FeNi4Pd4Au2 (P4/mmm) by ML-r²SCAN -> DOS at the Fermi level (SOC included) 0.85 per eV per atom
ScGa5Ir2 (Immm) by ML-r²SCAN -> DOS at the Fermi level (SOC included) 0.381 per eV per atom
Rh2BiMn2 (P4/mbm) by ML-r²SCAN -> DOS at the Fermi level (SOC included) 0.392 per eV per atom
Ti5In3Sn2Rh5 (P4/mmm) by ML-r²SCAN -> DOS at the Fermi level (SOC included) 0.462 per eV per atom
Pd5Te4 (I4/m) by ML-r2SCAN+rVV10 -> DOS at the Fermi level (SOC included) 0.521 per eV per atom
Ca2Ag3ZnGa4 (P-4m2) by ML-r²SCAN -> DOS at the Fermi level (SOC included) 0.410 per eV per atom
Ce4SnSiC2 (P-6m2) by ML-r²SCAN -> DOS at the Fermi level (SOC included) 1.06 per eV per atom
Bi7Sc3 (R3m) by ML-r2SCAN+rVV10 -> DOS at the Fermi level (SOC included) 0.401 per eV per atom